* InGa2(VO4)3 (C2): ML-r2SCAN+U and HSE06 strongest IR peak position 785 1/cm